Calculated results with some random noise added

2H-AlN, one Ti atom in place of a host Al atom paired with a single Zr atom replacing Al at nearest-neighbour distance by approximate HSE06 -> binding energy (positive if they attract) (Ti_Al(0) + Zr_Al(0) → Ti_Al–Zr_Al(0)) 1 eV
theta-Al2O3, Mg on Al's site next to N on O's site by approximate HSE06 -> binding energy (attraction positive) for Mg_Al(-1) + N_O(+2) → Mg_Al–N_O(+1) 1.37 eV
4H-SiC, C at a site normally held by Si with interstitial H as its nearest neighbour by approximate HSE06 -> energy of the +1/0 transition below the conduction band bottom 1.82 eV
ZnO (P63mc), mobile interstitial Be in charge state +2, wurtzite by approximate r2SCAN -> rate-limiting migration barrier (within the (0 0 1) plane) 0.66 eV
HfZrO4 (Pc), W replacing a Hf atom beside Mg at a Hf site, an ordered alloy by approximate HSE06 -> position of the 0/-1 level above the VBM 3.92 eV
monoclinic HfO2, W on Hf's site next to interstitial H by approximate HSE06 -> +2/+1 thermodynamic level (from VBM) 3.06 eV
sphalerite (ZnS), Na on Zn's site next to a vacancy of S by approximate HSE06 -> transition level above valence band (+1/-1) 2.24 eV
litharge-type SnO, Cl_O with a neighbouring V_O in the +3 charge state by approximate r2SCAN (remark: The lowest form's or the saddle's largest moves, in the smaller cell and then in HSE06, add up to over 0.8 Å, so HSE06's value is less sure) -> migration barrier (within the (0 0 1) plane) 0.96 eV